Machine-learning estimates, not calculations

P6222 NbSi2 (10-10)/Pnma Ru4Si3 (001) by ML-r2SCAN+rVV10 → ideal work of separation 4.5 J/m^2
P6/mmm FeSn(20-21) on R-3 Pd20Te7(11-20) by ML-r2SCAN+rVV10 → ideal work of separation 2.34 J/m^2